Surrogate-model predictions

| compound | case | functional | result |
|---|---|---|---|
| 3C-SiC | Sn_Si bound to a nearest-neighbour Si vacancy carrying total charge -2 | estimated HSE06 | migration barrier 3.8 eV |
| BeO | interstitially diffusing Mo with charge +3, wurtzite | ML-predicted r2SCAN | activation energy for migration 2.41 eV |